1. Sc2GeSe4 (space group Fd-3m, No. 227): ML-r2SCAN+rVV10 pressure derivative of the band gap -72 meV/GPa
2. Mg6TiO8 (space group Fm-3m, No. 225), substitutional N on the O site (N_O), in the growth limit that most favours this defect: ML-r2SCAN with HSE06 band edges (remark: further charges may be stable) defect formation energy of the -1 charge state for E_F at the valence band edge 5.21 eV